formula, theory, interface spacing [Å]
film of Cr (110) on OsO2 (110), ML-r²SCAN+rVV10, 1.1
film of RuAl (110) on Sc2O3 (110), ML-r²SCAN+rVV10, 1.9
film of Nb (110) on ZnWO4 (010), ML-r²SCAN+rVV10, 1.5
Co(0001) on Li2O(111) (antifluorite structure), ML-r²SCAN+rVV10, 2.6